Calculated results with some random noise added

formula & symmetry & case & theory & remark & result \\
\hline
4H-SiC & P63mc & silicon antisite on the carbon site next to substitutional vanadium on the silicon site & approximate DFT-HSE06 & - & binding energy (positive if they attract) (Si_C(0) + vanadium_Si(+1) → Si_C–vanadium_Si(+1)) 1.11 eV \\
diamond cubic Si & Fd-3m & In on Si's site next to Se on Si's site & approximate DFT-HSE06 & - & binding energy (positive if they attract) (Fermi level at the valence band's top) 1.43 eV \\
baddeleyite-type HfO2 & - & substitutional magnesium on the hafnium site next to substitutional tantalum on the hafnium site (Mg_Hf–Ta_Hf) & approximate DFT-HSE06 & - & transition level above valence band (-1/-2) 5.15 eV \\
ordered Hf0.5Zr0.5O2 & Pc & substitutional scandium on the hafnium site next to substitutional yttrium on the zirconium site (Sc_Hf–Y_Zr), an ordered alloy & approximate DFT-HSE06 & the host may rearrange around Sc_Hf–Y_Zr(+2); the host may rearrange around Sc_Hf(+1); the host may rearrange around Y_Zr(+1) & binding energy (positive if they attract) (Sc_Hf(+1) + Y_Zr(+1) → Sc_Hf–Y_Zr(+2)) 1.04 eV \\
monoclinic ZrO2 & P21/c & substitutional calcium on the zirconium site next to substitutional tantalum on the zirconium site (Ca_Zr–Ta_Zr) & approximate DFT-HSE06 & the host may rearrange around Ca_Zr–Ta_Zr(+1); the host may rearrange around Ca_Zr(0) & binding energy (positive if they attract) (Ca_Zr(0) + Ta_Zr(+1) → Ca_Zr–Ta_Zr(+1)) 0 eV \\
GaAs (gallium arsenide) & - & nitrogen hopping between interstitial positions, neutral, unpaired electrons: 1 & approximate DFT-HSE06 & - & migration barrier (in all three dimensions) 1.71 eV \\
α-Al2O3 & R-3c & substitutional zinc on the aluminum site next to hydrogen at an interstitial site (Zn_Al–H_i) & approximate DFT-HSE06 & - & transition level above valence band (+1/0) 0.68 eV \\